Neural-network predictions for known or invented materials:

compound, symmetry, functional, mean electron mass [m_e]
CuH10V4O16, P-1, ML-r²SCAN+rVV10, 17.1
HgGeP2O8, "C2/m, no. 12", ML-r2SCAN, 0.57
NpHO, P-6m2, ML-r2SCAN, 1.46
cesium samarium tungsten oxide CsSmW2O8, "C2/c, no. 15", "ML-r²SCAN, without spin-orbit coupling, over all directions", 3.7
holmium tantalum niobium oxide Ho3TaNb2O12, "P3m1, no. 156", ML-r²SCAN+rVV10, 3.3
strontium vanadium oxide SrV4O9, "P2/c, no. 13", ML-r²SCAN+U, 15.9
Cs2SiCl4, Pnma, ML-r²SCAN+rVV10, 1.43
K2HgPt2O6, C2/m, ML-r2SCAN, 1.29
Gd2(C2O4)(HBiO3)2·4H2O, "P-1, no. 2", ML-r2SCAN, 5.6
ScBi2O4F, "P4/mmm, no. 123", ML-r2SCAN, 0.31
strontium tin oxide Sr3SnO4, "C2/c, no. 15", ML-r²SCAN+U, 0.67
LaBiS3, Pnma, "ML-HSE06 with spin-orbit coupling where it matters, over all directions", 0.68
Sn2Sr11Te3Se12, "P63/mmc, no. 194", ML-r²SCAN+rVV10, 0.35
GeW2O7, "R3, no. 146", ML-r²SCAN+U, 1.33
CaIn2S4 (calcium indium sulfide), "Pnma, no. 62", "ML-r²SCAN+rVV10, without spin-orbit coupling, over all directions", 0.43
RbBaAs3, C2/m, ML-r²SCAN+rVV10, 0.75